Approximate values from a learned model for known or invented materials (not first-principles results).

Q: What does ML-r2SCAN+rVV10 give for the (100) surface of monoclinic Sr₂As₃O₉Br [P2/c]?
A: The VBM depth below vacuum is 7.53 eV.

Q: What does ML-DFT-r2SCAN give for the (001) surface of triclinic C₉H₉NO₃S [P1̄]?
A: The VBM depth below vacuum is 5.60 eV.